MnSb2S4 (Fd-3m), (111) surface, from the bulk band edges | ML-DFT (r2SCAN) | ionization energy 4.98 eV
Ag₂PdSnF₈(2̄11) (#2), from the bulk band edges | ML-hybrid DFT (HSE06) | ionization energy 7.94 eV
Mg2MnAl2Si3O12(OH) (P21/m), (001) surface, from the bulk band edges | ML-r2SCAN+U | ionization energy 6.75 eV
Ca₂Bi₂O₇(110) (#15), from the bulk band edges | ML-hybrid DFT (HSE06) | ionization energy 7.20 eV
Ca₂ZnTiO₅(110) (#46), from the bulk band edges | ML-hybrid DFT (HSE06) | ionization energy 5.23 eV
Ca3Fe2O6 (I4/mmm), (101) surface, from the bulk band edges | ML-hybrid DFT (HSE06) | ionization energy 5.38 eV
Ga₂SiS₃(111) (#2), from the bulk band edges | ML-hybrid DFT (HSE06) | ionization energy 5.46 eV
KGdS₂(011̄8) (#166), from the bulk band edges | ML-r2SCAN+rVV10 | ionization energy 5.04 eV
C₁₂H₁₀Br₂CdN₄S₄(100) (#18), from the bulk band edges | ML-r2SCAN+rVV10 | ionization energy 5.90 eV
Ba6HfO8 (P3m1), (10-10) surface, from the bulk band edges | ML-DFT (r2SCAN) | ionization energy 2.85 eV
ThTe2 (P4212), (001) surface, from the bulk band edges | ML-DFT (r2SCAN) | ionization energy 5.02 eV
TlFe₂CuAgBr₁₀(110) (#122), from the bulk band edges | ML-r2SCAN+U+rVV10 | ionization energy 6.96 eV
Cs₂TaBeO₂F₅(001) (#2), from the bulk band edges | ML-hybrid DFT (HSE06) | ionization energy 7.36 eV
LiBe₄P₃(010) (#8), from the bulk band edges | ML-hybrid DFT (HSE06) | ionization energy 4.87 eV
KBa2PaO5 (Immm), (100) surface, from the bulk band edges | ML-DFT (r2SCAN) | ionization energy 3.42 eV
NaMnF₄(010) (#14), from the bulk band edges | ML-hybrid DFT (HSE06) | ionization energy 8.50 eV
Mo2SiO8 (C2), (201) surface, from the bulk band edges | ML-hybrid DFT (HSE06) | ionization energy 9.74 eV
distrontium silicate(010) (#14), from the bulk band edges | ML-DFT (r2SCAN) | ionization energy 4.46 eV
RbCa(NH₂)₃(001) (#14), from the bulk band edges | ML-DFT (r2SCAN) | ionization energy 3.96 eV
KTlH₆C₄S₆(010) (#2), from the bulk band edges | ML-hybrid DFT (HSE06) | ionization energy 5.53 eV
trimagnesium diarsenate(001) (#82), from the bulk band edges | ML-DFT (r2SCAN) | ionization energy 8.12 eV
ScAlSiO₅(102) (#62), from the bulk band edges | ML-DFT (r2SCAN) | ionization energy 7.86 eV
zirconium orthogermanate(100) (#65), from the bulk band edges | ML-hybrid DFT (HSE06) | ionization energy 8.68 eV
Sr₃Te₂Se(0001) (#164), from the bulk band edges | ML-r2SCAN+rVV10 | ionization energy 4.78 eV